Predictions of a model fitted to DFT (not simulated directly)

We ran ML-HSE06 hybrid DFT on the (001) surface of NaBiF4 (I4/mcm) (from the bulk band edges) and found that its ionization potential is 7.4 eV.
When a (001)-oriented monoclinic Er(OH)2I surface (P21/m) (from the bulk band edges) is calculated with ML-r2SCAN+rVV10 (remark: 4f levels left out), the ionization potential is 6.2 eV.
We ran ML-r2SCAN meta-GGA on a (110)-oriented orthorhombic InNb3O9 surface (Pmc21) (from the bulk band edges) and found that its ionization potential is 7.5 eV.
When a (2-1-14)-oriented trigonal SbAlVCl6 surface (P312) (from the bulk band edges) is calculated with ML-r2SCAN+U, the ionization potential is 5.7 eV.
When the (10-1) surface of Cu2HgGeSeS3 (Cm) (from the bulk band edges) is calculated with ML-r2SCAN+rVV10, the ionization potential is 5.3 eV.
When the (010) surface of Cs2HgSb2 (Cmcm) (from the bulk band edges) is calculated with ML-HSE06 hybrid DFT, the ionization potential is 2.4 eV.
When a (001)-oriented monoclinic K2NaPaTe4 surface (P2/m) (from the bulk band edges) is calculated with ML-HSE06 hybrid DFT, the ionization potential is 3.1 eV.
When a (011)-oriented orthorhombic ZrYCuSe2S surface (Cmcm) (from the bulk band edges) is calculated with ML-r2SCAN meta-GGA, the ionization potential is 4.9 eV.
We ran ML-HSE06 hybrid DFT on a (010)-oriented orthorhombic SmAuO3 surface (Pbcm) (from the bulk band edges) (remark: 4f levels left out) and found that its ionization potential is 7.0 eV.
We ran ML-HSE06 hybrid DFT on the (112) surface of HgZn3Te4 (I-42m) (from the bulk band edges) and found that its ionization potential is 5.5 eV.
When the (113) facet of tetragonal SrNb2O6 (strontium metaniobate) (P4/mmm) (from the bulk band edges) is calculated with ML-HSE06 hybrid DFT, the ionization potential is 7.4 eV.
When a (10-1)-oriented monoclinic Sr2InGdO6 surface (P21/c) (from the bulk band edges) is calculated with ML-HSE06 hybrid DFT, the ionization potential is 6.3 eV.
We ran ML-HSE06 hybrid DFT on a (001)-oriented trirutile-type nickel tantalate surface (from the bulk band edges) and found that its ionization potential is 7.2 eV.
We ran ML-HSE06 hybrid DFT on a (100)-oriented monoclinic KNaMnAs2O6 surface (P21) (from the bulk band edges) and found that its ionization potential is 5.3 eV.
When the (101) surface of BaSeO4 (I41/a) (from the bulk band edges) is calculated with ML-r2SCAN meta-GGA, the ionization potential is 6.1 eV.
When the (0001) facet of trigonal PdS2 (palladium disulfide) (P-3m1) (from the bulk band edges) is calculated with ML-HSE06 hybrid DFT, the ionization potential is 5.9 eV.